Estimates, from a fitted model

# ML-estimated thermal conductivity k [W/(m K)]; ML-estimated Debye temperature [K]; ML-estimated atomic volume [Å³]
FeSi3: 10.3, 663, 13.07
Cd6Si7: 15.3, 270, 20.6
orthorhombic SiTe4V4 (Pbam, no. 55): 1.67, 238, 21.6
AlCuTi: 15.1, 423, 14.74
CeCrOSe2: 1.80, 280, 18.54
PdSe3Si: 4.62, 182, 23.7
AsKS2: 1.51, 188, 27.6
FeCoSb6: 3.38, 282, 22.8
Cl4Ni6O13Sc3Tl: 3.33, 359, 13.90
DySb5O14: 4.52, 442, 12.29
Br6Ge2Mn3: 0.81, 165, 27.1
GdLi2NaTe3: 1.01, 196, 27.7
Tl3CoBi3Se7: 0.467, 149, 27.3
AgFeO7TlZr2: 1.77, 377, 12.78
F4Ir: 3.33, 212, 12.98
rhombohedral Ho3S3Sb (R3m, no. 160): 1.59, 259, 25.2
La2O2W: 7.0, 287, 18.31
CuRh2Se2.81Te1.19: 2.63, 189, 20.1
MnS6Ta2: 5.6, 234, 19.68
NaI0.04Cl0.96: 3.98, 297, 23.2
As2BeGe: 37.1, 410, 19.59
PrRb3Sb2: 0.75, 137, 43.0
AgSe2Tm: 0.91, 199, 24.3
Br2H6O3Zn: 1.14, 242, 13.06
Zn2Sn0.2Si0.8: 9.9, 352, 17.67
Bi3FeZr5: 6.5, 252, 22.1
Ni3Si2Te6: 5.7, 184, 23.2
Al2Ce3Ga6N11: 5.1, 517, 12.63
Br12Cl10Pd2Si3Tl6: 0.434, 118, 30.8
Ca2FeNO3P: 2.86, 475, 13.09
tetragonal S4VY (I41/amd, no. 141): 3.44, 295, 22.3